Learned estimates of DFT results for possibly hypothetical materials (not simulated directly).

Crystal, Space group, System, Theory, Remark, Charge-state transition level (+/0) referenced to the VBM [eV]
Ag₂GaAlO₄, "P3̄m1, trigonal", oxygen monovacancy (VO), ML-HSE06, further charges may be stable, 1.39
CdSiN₂, "I4̄2d, tetragonal", nitrogen interstitial (Nᵢ), ML-r²SCAN with HSE06 band edges, further charges may be stable, 1.97